Neural-network predictions for possibly hypothetical materials

SnAg2Cl6 (#162) was studied in ML-HSE06, where its estimated E_gap equals 2.56 eV.
the GaAs(110)/Cr3Ga interface was studied in ML-r2SCAN with HSE06 band edges (remark: this method failed a lab check), where its Schottky barrier height for electrons equals 0.52 eV.
Within ML-r²SCAN, Bi2GeO5 (C2) is found to have a high-frequency relative permittivity of 4.76.
Within ML-HSE06, Cs3MgNO3I4 (#62) is found to have an estimated E_gap of 4.45 eV.
Ti(0001) on Ti-ended Ti2AlC(0001) was studied in ML-r2SCAN+rVV10 (remark: this method failed a lab check), where its ideal work of separation equals 4.43 J/m².
HfCu2K2Te4 (#1) was studied in ML-r2SCAN+rVV10, where its formation energy from the elements equals -0.81 eV per atom.
Within ML-r2SCAN with HSE06 band edges, HfRh on Si(001), with segregated Ba (remark: this method failed a lab check) is found to have a Schottky barrier height for electrons of 0.38 eV.
cubic K2Pt(110) with a cubic Ag3PO4(110) overlayer, fit 2 was studied in ML-r2SCAN+rVV10 (remark: this method failed a lab check), where its ideal work of separation equals 1.47 J/m².
A nitrogen-for-selenium substitution (N(Se)) in PtGeSe (#29) was studied in ML-r2SCAN with HSE06 band edges (remark: further charges may be stable), where its acceptor ionization energy (-/0) equals 0.46 eV.
Within ML-r2SCAN+rVV10, Si5H4INO (#36) is found to have a mh of 1.24 mₑ.
double-layer WSSe was studied in ML-r2SCAN+rVV10 (remark: this method failed a lab check), where its W_sep equals 0.353 J/m².
Within ML-r2SCAN+U, ReZn2Te2O8 (#15) is found to have a CBM effective mass of 5.2 mₑ.